Estimates for ideal, clean interfaces

{"compound": "Fm-3m Pb(100) on P6422 TaSi2(10-11)", "method": "ML-estimated r²SCAN+rVV10", "work of interfacial separation [J/m2]": 1.59}
{"compound": "ZnSiN₂(100) covered by Cu(100)", "method": "ML-estimated r²SCAN+rVV10", "remark": "this method failed a lab check: work of separation", "work of interfacial separation [J/m2]": 2.12}
{"compound": "AgYTe₂(101) covered by PdTe₂(0001)", "method": "ML-estimated r²SCAN+rVV10", "remark": "this method failed a lab check: work of separation", "work of interfacial separation [J/m2]": 0.48}
{"compound": "CoCr₂O₄(100) covered by CaZrO₃(001)", "method": "ML-estimated r²SCAN+rVV10", "work of interfacial separation [J/m2]": 2.24}
{"compound": "Cs₂O(0001) covered by MoB₂(101̄1)", "method": "ML-estimated r²SCAN+rVV10", "remark": "this method failed a lab check: work of separation", "work of interfacial separation [J/m2]": 0.66}
{"compound": "GeSb₂Te₄(0001) covered by Hf₃Si₂(110)", "method": "ML-estimated r²SCAN+rVV10", "remark": "this method failed a lab check: work of separation", "work of interfacial separation [J/m2]": 2.47}
{"compound": "Ti(0001) on YVO4(110) (zircon structure)", "method": "ML-estimated r²SCAN+rVV10", "remark": "this method failed a lab check: a work of adhesion's change between two substrates", "work of separation (WoS) [J/m2]": 2.44}
{"compound": "P-6m2 LiPd(0001) on Aea2 Si2CN4(100)", "method": "ML-estimated r²SCAN+rVV10", "remark": "this method failed a lab check: work of separation", "work of interfacial separation [J/m2]": 1.87}
{"compound": "TiPtSn(100) covered by hexagonal NbN(101̄0)", "method": "ML-estimated r²SCAN+rVV10", "remark": "this method failed a lab check: work of separation", "work of interfacial separation [J/m2]": 1.61}
{"compound": "Ru(101̄0) covered by YZn(111)", "method": "ML-estimated r²SCAN+rVV10", "work of interfacial separation [J/m2]": 3.81}
{"compound": "Pnma CoB(210) on Pm-3m CuAu3(100)", "method": "ML-estimated r²SCAN+rVV10", "work of interfacial separation [J/m2]": 3.32}
{"compound": "P4/mmm NbIr(100) on Pm-3n Nb3Te(111)", "method": "ML-estimated r²SCAN+rVV10", "work of interfacial separation [J/m2]": 5.26}
{"compound": "LiF(100) covered by VIr₃(100)", "method": "ML-estimated r²SCAN+rVV10", "remark": "this method failed a lab check: work of separation", "work of interfacial separation [J/m2]": 1.11}
{"compound": "CdP₂(100) covered by MoN(112̄0)", "method": "ML-estimated r²SCAN+rVV10", "remark": "this method failed a lab check: work of separation", "work of interfacial separation [J/m2]": 2.08}
{"compound": "cubic SrZrO₃(100) covered by Na(111)", "method": "ML-estimated r²SCAN+rVV10", "remark": "this method failed a lab check: work of separation", "work of interfacial separation [J/m2]": 0.8}
{"compound": "cubic SrZrO₃(100) covered by ThRh₃(100)", "method": "ML-estimated r²SCAN+rVV10", "remark": "this method failed a lab check: work of separation", "work of interfacial separation [J/m2]": 2.16}
{"compound": "I4/mcm Mo5Ge3(101) on R-3 ZnSnF6(01-12)", "method": "ML-estimated r²SCAN+rVV10", "remark": "this method failed a lab check: work of separation", "work of interfacial separation [J/m2]": 1.09}
{"compound": "BeSe(110) covered by BP(110)", "method": "ML-estimated r²SCAN+rVV10", "work of interfacial separation [J/m2]": 0.75}
{"compound": "YScO₃(001) covered by SrHfO₃(001)", "method": "ML-estimated r²SCAN+rVV10", "work of interfacial separation [J/m2]": 3.5}
{"compound": "VFeSb(110) covered by Ba₃In₂O₆(001)", "method": "ML-estimated r²SCAN+rVV10", "work of interfacial separation [J/m2]": 1.15}
{"compound": "P63/mcm Hf5Si3(10-11) on P-3m1 MgCl2(0001)", "method": "ML-estimated r²SCAN+rVV10", "remark": "this method failed a lab check: work of separation", "work of interfacial separation [J/m2]": 0.41}
{"compound": "P4132 Mo3Al2C(110) on Pm-3m Ca3SnO(110)", "method": "ML-estimated r²SCAN+rVV10", "remark": "this method failed a lab check: work of separation", "work of interfacial separation [J/m2]": 1.83}
{"compound": "Fd-3m YIr2(111) on P6/mmm ThIr5(11-21)", "method": "ML-estimated r²SCAN+rVV10", "work of interfacial separation [J/m2]": 4.3}
{"compound": "ZnSe(110) covered by KMgH₃(110)", "method": "ML-estimated r²SCAN+rVV10", "work of interfacial separation [J/m2]": 0.99}
{"compound": "Pmn21 Cu2HgSiSe4(010) on P63/mmc LaSeF(10-10)", "method": "ML-estimated r²SCAN+rVV10", "work of interfacial separation [J/m2]": 0.3}
{"compound": "SrZn₂As₂(101̄1) covered by Cu₂MgSiSe₄(010)", "method": "ML-estimated r²SCAN+rVV10", "work of interfacial separation [J/m2]": 0.42}
{"compound": "Ba(110) bonded to CuAl2-structured Ta₂B(101)", "method": "ML-estimated r²SCAN+rVV10", "remark": "this method has passed no lab check, and failed one on pairs that react", "work of separation (WoS) [J/m2]": 1.93}
{"compound": "BaMg₂Bi₂(0001) covered by NdCd(111)", "method": "ML-estimated r²SCAN+rVV10", "remark": "this method failed a lab check: work of separation", "work of interfacial separation [J/m2]": 1.25}
{"compound": "Au(001) bonded to A-type sesquioxide-structured La₂O₃(0001)", "method": "ML-estimated r²SCAN+rVV10", "remark": "this method failed a lab check: a work of adhesion's change between two substrates", "work of separation (WoS) [J/m2]": 0.87}
{"compound": "RbNdS₂(101̄4) covered by Ag₂MoO₄(110)", "method": "ML-estimated r²SCAN+rVV10", "work of interfacial separation [J/m2]": 1.01}
{"compound": "AlAs(110) covered by Pt₂Si(100)", "method": "ML-estimated r²SCAN+rVV10", "remark": "this method failed a lab check: work of separation", "work of interfacial separation [J/m2]": 1.88}
{"compound": "NdMg₂(111) covered by Nb₄AlC₃(0001)", "method": "ML-estimated r²SCAN+rVV10", "work of interfacial separation [J/m2]": 2.92}